{"formula": "AgRhSi5", "sg": "P4/mmm", "xc": "ML-r2SCAN", "elastic constant C11 [GPa]": 181}
{"formula": "CaAu2GaNi4", "sg": "P4/nmm", "xc": "ML-r2SCAN", "Pugh ratio (K/G)": 2.87}
{"formula": "CsSm2AgSe4", "sg": "Cmcm", "case": "Se-site P (P_Se)", "xc": "ML-HSE06", "remark": "further charges may be stable; 4f levels left out", "trap depth Ec − Et (+/0) [eV]": 1.88}
{"formula": "Al9Zn9Ir4Ru2", "sg": "I-4m2", "xc": "ML-r2SCAN", "spin polarization of the density of states at the Fermi level [%]": 4}
{"formula": "tetragonal CoSn2(100)/orthorhombic CsS(101)", "xc": "ML-r2SCAN+rVV10 with HSE06 band edges", "remark": "this method failed a lab check", "ΦBp [eV]": 0.95}
{"formula": "Mn2Al7Ga7Cu4", "sg": "Aea2", "xc": "ML-r2SCAN", "unscreened Drude plasma energy [eV]": 3.44}
{"formula": "Nd2Pt3Si5", "sg": "Ibam", "xc": "ML-r2SCAN", "small-sphere absorption in water over the 700–1350 nm range [μm²/μm³]": 5.86}
{"formula": "Mg2ZrIn3Ni6", "sg": "C2/m", "xc": "ML-r2SCAN", "imaginary dielectric function ε2 (interband only) at 1 eV": 25.0}
{"formula": "Ti7BN4O4", "sg": "Fm-3m", "case": "neutral N vacancy defect (v_N)", "xc": "ML-r2SCAN", "vacancy-induced Δμ_tot [Bohr magnetons]": 0.001}
{"formula": "Mg3SeO2", "sg": "Fdd2", "xc": "ML-r2SCAN+rVV10 and r2SCAN", "dimensionless Fröhlich hole–phonon coupling constant": 3.14}
{"formula": "Rh8Zn2Ga", "sg": "P4/mmm", "xc": "ML-r2SCAN", "plasmonic quality factor −ε1/ε2 at 633 nm": 0.70}
{"formula": "SrW2Al4", "sg": "I4/mmm", "xc": "ML-r2SCAN", "bulk modulus (K) [GPa]": 125}